{"formula": "C4H8CrO5", "sg": "C2/c", "xc": "ML-r2SCAN+U+rVV10", "energy offset of the next same-spin conduction band [eV]": 0.00}